ML estimates for known or invented materials

When the tetragonal tantalum dioxide (100)/monoclinic magnesium tungstate (010) interface is calculated with ML-r²SCAN+rVV10 with HSE06 band edges (remark: this method failed a lab check), the electron barrier is 0.35 eV.
When the rhombohedral antimony(0001)/orthorhombic SrCaSn(001) interface is calculated with ML-r²SCAN+rVV10 with HSE06 band edges (remark: this method failed a lab check), the electron barrier is 0.49 eV.
When the tetragonal indium bismuthide (102)/cubic indium phosphide (110) interface is calculated with ML-r²SCAN+rVV10 with HSE06 band edges (remark: this method failed a lab check), the electron barrier is 0.52 eV.
We ran ML-r²SCAN+rVV10 with HSE06 band edges on Pm-3m ScPd3(100) on F-43m GaSb(100) (remark: this method failed a lab check) and found that its electron barrier is 0.62 eV.
When the hexagonal titanium(10-11)/trigonal lanthanum oxide (0001) interface is calculated with ML-r²SCAN+rVV10 with HSE06 band edges (remark: this method failed a lab check), the electron barrier is 0.92 eV.
When the hexagonal titanium(0001)/orthorhombic Sr3GeO(010) interface is calculated with ML-r²SCAN+rVV10 with HSE06 band edges (remark: this method failed a lab check), the electron barrier is 0.69 eV.
When the cubic LaPd3(110)/orthorhombic Te2SO7(110) interface is calculated with ML-r²SCAN+rVV10 with HSE06 band edges (remark: this method failed a lab check), the electron barrier is 2.08 eV.
When I4/mmm TiH2(101) on Fm-3m KI(100) is calculated with ML-r²SCAN+rVV10 with HSE06 band edges (remark: this method failed a lab check), the electron barrier is 1.68 eV.
We ran ML-r²SCAN+rVV10 with HSE06 band edges on I4/mmm In(110) on Pnma BiCuS2(100) (remark: this method failed a lab check) and found that its electron barrier is 0.30 eV.
We ran ML-r²SCAN+rVV10 with HSE06 band edges on I-4 Ni3P(110) on Pnma SrSnO3(010) (remark: this method failed a lab check) and found that its electron barrier is 0.86 eV.
When R-3m HgIn(01-12) on P212121 Ag2SiO3(001) is calculated with ML-r²SCAN+rVV10 with HSE06 band edges (remark: this method failed a lab check), the electron barrier is 0.42 eV.
When the hexagonal tantalum disilicide (10-10)/rhombohedral indium monoselenide (0001) interface is calculated with ML-r²SCAN+rVV10 with HSE06 band edges (remark: this method failed a lab check), the electron barrier is 0.20 eV.
When the hcp erbium(0001)/hexagonal aluminum nitride (10-10) interface is calculated with ML-r²SCAN+rVV10 with HSE06 band edges (remark: this method failed a lab check; 4f levels left out), the electron barrier is 2.32 eV.
We ran ML-r²SCAN+rVV10 with HSE06 band edges on the pyrite cobalt disulfide (100)/orthorhombic bismuth sulfide (100) interface (remark: this method failed a lab check) and found that its electron barrier is 0.02 eV.
We ran ML-r²SCAN+rVV10 with HSE06 band edges on the rock-salt niobium nitride (100)/cubic zinc gallate (100) interface (remark: this method failed a lab check) and found that its electron barrier is 0.58 eV.
We ran ML-r²SCAN+rVV10 with HSE06 band edges on the orthorhombic ZrPtGe(001)/tetragonal tin(IV) fluoride (001) interface (remark: this method failed a lab check) and found that its electron barrier is 0.00 eV.
We ran ML-r²SCAN+rVV10 with HSE06 band edges on the rhombohedral PdCoO2(0001)/C-type lutetium pyrosilicate (110) interface (remark: this method failed a lab check) and found that its electron barrier is 2.61 eV.
We ran ML-r²SCAN+rVV10 with HSE06 band edges on I4/mcm W2B(001) on P63mc GaN(11-20) (remark: this method failed a lab check) and found that its electron barrier is 0.73 eV.
We ran ML-r²SCAN+rVV10 with HSE06 band edges on C2/m CoGe(001) on R-3m CuAlO2(01-12) (remark: this method failed a lab check) and found that its electron barrier is 1.56 eV.
We ran ML-r²SCAN+rVV10 with HSE06 band edges on R-3m Bi4Se3(0001) on P63mc AlN(11-20) (remark: this method failed a lab check) and found that its electron barrier is 3.41 eV.
We ran ML-r²SCAN+rVV10 with HSE06 band edges on the orthorhombic nickel germanide (001)/monoclinic arsenic telluride (201) interface (remark: this method failed a lab check) and found that its electron barrier is 0.16 eV.
We ran ML-r²SCAN+rVV10 with HSE06 band edges on the hexagonal Ta4AlC3(0001)/orthorhombic Rb2P3(111) interface (remark: this method failed a lab check) and found that its electron barrier is 0.97 eV.
When the face-centered cubic platinum(110)/trirutile-type magnesium bismuthate (100) interface is calculated with ML-r²SCAN+rVV10 with HSE06 band edges (remark: this method failed a lab check), the electron barrier is -0.71 eV.
When Fm-3m NbN(100) on R-3m CsICl2(01-12) is calculated with ML-r²SCAN+rVV10 with HSE06 band edges (remark: this method failed a lab check), the electron barrier is 1.48 eV.
We ran ML-r²SCAN+rVV10 with HSE06 band edges on the full-Heusler Co2FeAl(100)/orthorhombic lanthanum lutetium oxide (111) interface (remark: this method failed a lab check) and found that its electron barrier is 3.02 eV.
We ran ML-r²SCAN+rVV10 with HSE06 band edges on Pm-3m ThTe(110) on R-3m NaInSe2(10-11) (remark: this method failed a lab check) and found that its electron barrier is -0.13 eV.
We ran ML-r²SCAN+rVV10 with HSE06 band edges on the fcc copper(100)/ErAuGe(110) [F-43m] interface (remark: this method failed a lab check; 4f levels left out) and found that its electron barrier is 0.23 eV.
When Cmcm CaAg(010) on C2/c Ta2O5(100) is calculated with ML-r²SCAN+rVV10 with HSE06 band edges (remark: this method failed a lab check), the electron barrier is 0.29 eV.
When the body-centered cubic lithium(100)/rhombohedral cuprous ferrite (01-12) interface is calculated with ML-r²SCAN+rVV10 with HSE06 band edges (remark: this method failed a lab check), the electron barrier is 0.71 eV.
When the trigonal titanium ditelluride (0001)/hexagonal SrAs(10-10) interface is calculated with ML-r²SCAN+rVV10 with HSE06 band edges (remark: this method failed a lab check), the electron barrier is 0.20 eV.
We ran ML-r²SCAN+rVV10 with HSE06 band edges on the hexagonal Zr5Al3C(10-11)/hexagonal praseodymium bromide (10-10) interface (remark: this method failed a lab check; 4f levels left out) and found that its electron barrier is 0.72 eV.
When the inverse perovskite Ti3InN(100)/trigonal germanium dioxide (10-10) interface is calculated with ML-r²SCAN+rVV10 with HSE06 band edges (remark: this method failed a lab check), the electron barrier is 0.75 eV.